Estimated by a model fitted to DFT

copper oxide Cu2O (space group No. 224), complex formed by a Sr-on-Cu substitution and a C-on-O substitution (Sr_Cu–C_O)
functional: ML-HSE06 hybrid DFT
remark: shallow levels aren't counted
(+/0) donor level above the valence band: 0.4 eV

zinc-blende CdTe, complex formed by a P-on-Te substitution and a N-on-Te substitution (P_Te–N_Te)
functional: ML-predicted HSE06 hybrid DFT
remark: shallow levels aren't counted
(0/2−) transition level above the valence band: 0.52 eV

3C-SiC (space group F-43m), Zn on C's site next to interstitial H
functional: ML-estimated HSE06 hybrid DFT
remark: shallow levels aren't counted
(0/−) acceptor level above the valence band: 1.08 eV

rutile TiO2, complex formed by an interstitial Cr atom and a Re-on-Ti substitution (Cr_i–Re_Ti)
functional: surrogate HSE06 hybrid DFT
remark: shallow levels aren't counted
(4+/3+) transition level above the valence band: 2.1 eV

diamond cubic Si (space group No. 227), complex formed by substitutional Zn and substitutional Al (Zn_Si–Al_Si)
functional: ML-HSE06 hybrid DFT
remark: shallow levels aren't counted
(0/−) acceptor level above the valence band: 0.28 eV

α-quartz SiO2 (space group No. 154), complex formed by an O vacancy and an Ag-on-Si substitution (V_O–Ag_Si)
functional: ML-predicted HSE06 hybrid DFT
remark: shallow levels aren't counted
(−/2−) double acceptor level above the valence band: 4.92 eV

rock-salt MgO, complex formed by an O vacancy and a P-on-Mg substitution (V_O–P_Mg)
functional: surrogate HSE06 hybrid DFT
remark: shallow levels aren't counted
(4+/3+) transition level above the valence band: 1.85 eV

alpha-Al2O3 (space group No. 167), complex formed by a Sn-on-Al substitution and a Li-on-Al substitution (Sn_Al–Li_Al)
functional: ML-estimated HSE06 hybrid DFT
remark: shallow levels aren't counted
(2+/+) double donor level above the valence band: 0.37 eV

hafnium zirconium oxide HfZrO4 (space group No. 7), complex formed by a Hf vacancy and a La-on-Zr substitution (V_Hf–La_Zr), an ordered alloy
functional: ML-predicted HSE06 hybrid DFT
remark: shallow levels aren't counted
(0/−) acceptor level above the valence band: 1.08 eV

tetragonal SrTiO3, complex formed by a Zn-on-Ti substitution and a W-on-Ti substitution (Zn_Ti–W_Ti)
functional: ML-HSE06 hybrid DFT
remark: shallow levels aren't counted
(2+/0) transition level above the valence band: 0.67 eV

wurtzite ZnO (space group No. 186), complex formed by a Ti-on-Zn substitution and a Cl-on-O substitution (Ti_Zn–Cl_O)
functional: ML-estimated HSE06 hybrid DFT
remark: shallow levels aren't counted
(3+/2+) triple donor level above the valence band: 1.78 eV

sinoite (Si2N2O), complex formed by an interstitial F atom and a W-on-Si substitution (F_i–W_Si)
functional: surrogate HSE06 hybrid DFT
remark: shallow levels aren't counted
(+/0) donor level above the valence band: 2.94 eV

beta-Ga2O3, complex formed by an interstitial F atom and a Li-on-Ga substitution (F_i–Li_Ga)
functional: ML-estimated HSE06 hybrid DFT
remark: shallow levels aren't counted
(−/2−) double acceptor level above the valence band: 2.19 eV

h-BN (space group No. 194), complex formed by a Mn-on-B substitution and a Be-on-B substitution (Mn_B–Be_B)
functional: ML-estimated HSE06 hybrid DFT
remark: shallow levels aren't counted
(0/−) acceptor level above the valence band: 2.52 eV

monoclinic HfO2 (space group P21/c), In on Hf's site next to Te on O's site
functional: ML-HSE06 hybrid DFT
remark: shallow levels aren't counted
(3+/+) transition level above the valence band: 1.61 eV

A-type La2O3, complex formed by a La interstitial and a Ga-on-La substitution (La_i–Ga_La)
functional: surrogate HSE06 hybrid DFT
remark: shallow levels aren't counted
(3+/+) transition level above the valence band: 3.8 eV